Estimates for ideal, clean interfaces

CuSe<sub>2</sub>(101) [Pnnm] on a LaOF(001) [P4/nmm] substrate | ML-predicted r2SCAN+rVV10 (remark: this method failed a lab check: work of separation) | work of separation: 0.6 J/m²
CrB<sub>4</sub>(101) [Pnnm] on a Cr<sub>3</sub>C<sub>2</sub>(100) [Pnma] substrate | ML-predicted r2SCAN+rVV10 | work of separation: 4.5 J/m²
TmAu(110) [Pm-3m] on a Ru<sub>4</sub>Si<sub>3</sub>(010) [Pnma] substrate | ML-predicted r2SCAN+rVV10 | work of separation: 3.3 J/m²
Ru(0001) bonded to Co2Si-type Ni<sub>2</sub>Si(101) | ML-predicted r2SCAN+rVV10 (remark: this method has passed no lab check, and failed one on pairs that react) | work of separation: 4.8 J/m²
YP(100) [Fm-3m] on a Ta<sub>2</sub>B(001) [I4/mcm] substrate | ML-predicted r2SCAN+rVV10 | work of separation: 2.9 J/m²
MgSe<sub>2</sub>(100) [Pa-3] on a Pb<sub>2</sub>OClF(010) [Cmme] substrate | ML-predicted r2SCAN+rVV10 | work of separation: 0.3 J/m²
Ru<sub>4</sub>Si<sub>3</sub>(001) [Pnma] on a TaN(10-10) [P-62m] substrate | ML-predicted r2SCAN+rVV10 | work of separation: 3.9 J/m²
P4/mmm TiAl(101) on R-3m NaTlO2(10-14) | ML-predicted r2SCAN+rVV10 (remark: this method failed a lab check: work of separation) | work of separation: 3.9 J/m²
NbTe<sub>2</sub>(20-1) [C2/m] on a NaI(110) [Fm-3m] substrate | ML-predicted r2SCAN+rVV10 (remark: this method failed a lab check: work of separation) | work of separation: 0.2 J/m²
Fm-3m GeTe(111) on Fd-3m ZnAl2S4(111) | ML-predicted r2SCAN+rVV10 | work of separation: 0.9 J/m²
Al(111) [Fm-3m] on a LiPd(10-11) [P-6m2] substrate | ML-predicted r2SCAN+rVV10 | work of separation: 2.9 J/m²
HfB<sub>2</sub>(0001) [P6/mmm] on a ZrB<sub>12</sub>(111) [Fm-3m] substrate | ML-predicted r2SCAN+rVV10 | work of separation: 8.9 J/m²
ZnSiO<sub>3</sub>(100) [C2/c] on a GdAlO<sub>3</sub>(110) [Pnma] substrate | ML-predicted r2SCAN+rVV10 | work of separation: 1.9 J/m²
P63/mmc BaAgSb(0001) on R-3 CaSnO3(0001) | ML-predicted r2SCAN+rVV10 | work of separation: 1 J/m²
PrHg(111) [Pm-3m] on a Sc<sub>2</sub>O<sub>2</sub>S(0001) [P6<sub>3</sub>/mmc] substrate | ML-predicted r2SCAN+rVV10 (remark: this method failed a lab check: work of separation) | work of separation: 0.9 J/m²
Pm-3m BaSnO3(100) on R-3 Ba2BiSbO6(10-14) | ML-predicted r2SCAN+rVV10 | work of separation: 1.5 J/m²
Pm-3m TmTl(111) on P-3m1 AgScSe2(10-12) | ML-predicted r2SCAN+rVV10 (remark: this method failed a lab check: work of separation) | work of separation: 1.7 J/m²
Tc(10-10) [P6<sub>3</sub>/mmc] on an YF<sub>3</sub>(010) [Pnma] substrate | ML-predicted r2SCAN+rVV10 (remark: this method failed a lab check: work of separation) | work of separation: 0.6 J/m²
Fm-3m YP(100) on P63/mmc Ru2B3(10-12) | ML-predicted r2SCAN+rVV10 | work of separation: 2.2 J/m²
I-42d AgAlS2(101) on R-3m NaInSe2(10-14) | ML-predicted r2SCAN+rVV10 | work of separation: 0.4 J/m²
ScGe(010) [Cmcm] on an Ag<sub>3</sub>AsS<sub>3</sub>(11-20) [R3c] substrate | ML-predicted r2SCAN+rVV10 (remark: this method failed a lab check: work of separation) | work of separation: 1.3 J/m²
W(110) [Im-3m] on a HfB<sub>12</sub>(111) [Fm-3m] substrate | ML-predicted r2SCAN+rVV10 | work of separation: 6.7 J/m²
Ba<sub>3</sub>P<sub>4</sub>(010) [Fdd2] on a SrSnO<sub>3</sub>(001) [Pnma] substrate | ML-predicted r2SCAN+rVV10 | work of separation: 1.3 J/m²
CaMg<sub>2</sub>N<sub>2</sub>(0001) [P-3m1] on a MgBe<sub>2</sub>N<sub>2</sub>(0001) [P-3m1] substrate | ML-predicted r2SCAN+rVV10 | work of separation: 0.5 J/m²
W(111) [Im-3m] on an Er<sub>2</sub>O<sub>2</sub>Se(0001) [P-3m1] substrate | ML-predicted r2SCAN+rVV10 (remark: this method failed a lab check: work of separation) | work of separation: 2.1 J/m²
Pd<sub>2</sub>B(101) [Pnnm] on a Mo(110) [Im-3m] substrate | ML-predicted r2SCAN+rVV10 | work of separation: 4.3 J/m²
YbSi<sub>2</sub>(10-11) [P6/mmm] on a SrNb<sub>4</sub>O<sub>6</sub>(001) [P4/mmm] substrate | ML-predicted r2SCAN+rVV10 | work of separation: 1 J/m²
HfGe<sub>2</sub>(001) [Cmcm] on a CaPdF<sub>6</sub>(01-12) [R-3] substrate | ML-predicted r2SCAN+rVV10 (remark: this method failed a lab check: work of separation) | work of separation: 2.6 J/m²
MgAg(100) [Pm-3m] on a TiAl<sub>3</sub>(101) [I4/mmm] substrate | ML-predicted r2SCAN+rVV10 | work of separation: 2.5 J/m²
Pm-3m SrZrO3(110) on Fm-3m SnF3(100) | ML-predicted r2SCAN+rVV10 | work of separation: 1.3 J/m²
Tc(10-10) [P6<sub>3</sub>/mmc] on a VRh<sub>3</sub>(100) [Pm-3m] substrate | ML-predicted r2SCAN+rVV10 | work of separation: 5.6 J/m²
Fm-3m Ir(100) on F-43m AlP(110) | ML-predicted r2SCAN+rVV10 (remark: this method failed a lab check: work of separation) | work of separation: 4 J/m²